Machine-learning estimates for real and hypothetical materials (not simulated directly)

[ML-r2SCAN] Si(001) covered by YRh, with segregated F: energy per unit interface area = -1.17 J/m^2
[ML-r2SCAN] Y4AgAl [P4/mmm], neutral Y vacancy, Y-rich: E_f = 1.73 eV
[ML-r²SCAN+rVV10] ζ-Fe2N-structured W2C(111)/Rh(111) interface (remark: this method failed a lab check): work of separation = 4.43 J/m^2
[ML-r2SCAN] WCs2O2Br4 [Imm2]: estimated energy band gap = 2.60 eV
[ML-r²SCAN with hybrid band edges] GaAs–a-Si0.7Zr0.3O2 interface (remark: a learned potential made the glass; this method failed a lab check): conduction-edge offset (Si0.7Zr0.3O2 minus GaAs) = 3.07 eV
[ML-r²SCAN+rVV10 with HSE06 band edges] PrN(100) on an Ag2MoO4(110) substrate (remark: 4f levels left out): Ev(PrN) - Ev(Ag2MoO4) = 1.72 eV
[ML-HSE06] ZrFe2O5 [Pca2_1]: estimated energy band gap = 3.31 eV
[ML-r²SCAN+rVV10] thallous telluride [R3]: heat of formation = -0.30 eV/atom
[ML-r2SCAN] FeCu2GeSe4(120) slab [Pmn2_1], from the bulk band edges: valence band maximum below the vacuum level = 5.10 eV
[ML-r2SCAN] Ni3Mo on amorphous Al2O3 (remark: a learned potential made the glass): work of adhesion Wad for rigid separation = 1.52 J/m^2
[ML-r²SCAN+rVV10] C2H9GaO2 [Cc]: heat of formation = -0.53 eV/atom
[ML-r2SCAN] Li2MnSrO4 [P2/c], (111) surface: specific surface energy = 0.94 J/m^2